Calculated results with some random noise added

Compound  Space group  Case  Theory  Remark  Result
HfO2  Pca21  N on the O site paired with Si substituting for Hf  approximate HSE06  -  pair binding energy for a Fermi level at mid-gap 0.4 eV
alpha-Al2O3  -  vacancy on the O sublattice as a nearest neighbour of Ca occupying one Al site  approximate HSE06  -  +2/+1 charge-state transition energy above the VBM 0.22 eV
wurtzite GaN  P63mc  nearest-neighbour configuration of a single Sn atom replacing Ga and O substituting for N  approximate HSE06  -  binding energy with the Fermi level at the conduction band's bottom 0.97 eV
Hf0.5Zr0.5O2 in hafnia's polar orthorhombic form, with Hf and Zr in alternate (001) planes  -  W on Hf's site next to a vacancy of Zr  approximate HSE06  a level of W_Hf–v_Zr may be missing  E_C − ε(-3/-4) 1.04 eV
monoclinic ZrO2  -  nearest-neighbour configuration of substitutional Nb on the Zr site and Cl at a site normally held by O  approximate HSE06  -  binding energy of the complex formed via Cl_O(+1) + Nb_Zr(0) → Cl_O–Nb_Zr(+1) -0.25 eV
α-quartz SiO2  -  interstitial Na and C substituting for O on neighbouring sites  approximate HSE06  C_O–Na_i(+2) may not be converged  binding energy of the pair in charge state +2 -0.7 eV
beta-Ga2O3  -  complex of Be in place of one Ga atom and Zn in place of one Ga atom  approximate HSE06  -  transition level for 0/-1 relative to the VBM 1.84 eV
4H-SiC  P63mc  C_Si-N_i pair  approximate HSE06  C_Si–N_i(+2) can rearrange into a lower defect; the host may rearrange around C_Si–N_i(+2); C_Si–N_i(+1) can rearrange into a lower defect; the host may rearrange around C_Si–N_i(+1); C_Si–N_i can rearrange into a lower defect  ε(+2/+1) above the valence band maximum 0.56 eV
wurtzite AlN  -  B at a site normally held by Al and an empty Al lattice site side by side  approximate HSE06  B_Al–v_Al(+3) can rearrange into a lower defect; the host may rearrange around B_Al–v_Al(+3); B_Al–v_Al can rearrange into a lower defect  +3/+1 thermodynamic level (from VBM) 0.77 eV
zinc-blende GaP  F-43m  N on P's site next to a vacancy of Ga  approximate HSE06  N_P–v_Ga can rearrange into a lower defect  thermodynamic charge transition level (0/-1) from the valence band -0.03 eV
HfSiO4  -  H_int in the -1 charge state, zircon-type  approximate r2SCAN  -  long-range migration barrier (in all three dimensions) 0.82 eV
Si3N4  P63/m  interstitial Au atoms carrying total charge +1, β-phase  approximate HSE06  -  long-range migration barrier (along [0 0 1]) 0.17 eV